rhombohedral magnesium zirconium oxide MgZrO3 (R-3c, rhombohedral) by ML-HSE06 => electronic permittivity 3.80
cubic gallium aluminum antimonide GaAl3Sb4 (P-43m, cubic) by ML-HSE06 => electronic permittivity 10.9